All results below come from a machine-learned surrogate that estimates what the named method would give; none is a calculation or measurement. Some random noise has been added.

Turning to the Cd(0001)-on-CaO(110) (rock salt structure) interface carrying Cl impurities at 4.4e14 cm⁻² (remark: not checked against measurements), the ML-predicted r2SCAN film-substrate work of separation (including relaxation, with the impurity remaining on the surface where it is more stable) amounts to 1.40 J/m².
If ML-predicted r2SCAN is used for NbN(110) (rock salt structure) coated with Cr(110), with a sheet density of 3.1e14 Cr atoms per cm² at the boundary (remark: not checked against measurements), the resulting relaxed interfacial work of separation is 4.33 J/m2.
Density functional theory with ML-predicted r2SCAN puts the separation energy per unit area (after relaxation, impurity kept on the side that minimizes the energy) for molybdenum disilicide-type WSi2(110) covered first with 9.2 F atoms per square nanometre and then with Pb(001) (remark: not checked against measurements) at about 0.51 J/m².
We consider the Ga(010)-on-corundum-type Al2O3(01-12) interface carrying 9.2e14 atoms/cm² of N (remark: not checked against measurements), for which the ML-predicted r2SCAN relaxed work of separation is 1.59 J/m2.
For the relaxed adhesion energy (work per area to split the interface, minimized over which surface keeps the impurity) of an overlayer of Au(111) on O-ended delafossite-type PtCoO2(0001) with 8.3 atoms/nm² of B at the buried interface (remark: not checked against measurements), ML-predicted r2SCAN yields about 1.1 J/m².
This section concerns Ti-ended 211 MAX-type Ti2AlC(0001) covered first with Cl at 5.2 atoms per nm² and then with Ca(111) (remark: not checked against measurements), whose relaxed separation energy per unit area in ML-predicted r2SCAN is 0.8 J/m2.
Property: work of separation (relaxed separated slabs minus the joined interface, per unit area, with the impurity on its preferred side); system: the In(101)/wurtzite-type ZnO(10-10) junction incorporating S at 1.17 monolayer coverage (remark: this method failed a lab check: a work of adhesion's change between two substrates); ML-predicted r2SCAN+rVV10 value: 1.0 J/m2.
The ML-predicted r2SCAN+rVV10 result for the work of separation of Pt(001) in contact with paratellurite-type TeO2(101) across an interface containing B at 8.5 atoms per nm² (remark: this method failed a lab check: a work of adhesion's change between two substrates) is about 1.8 J/m².
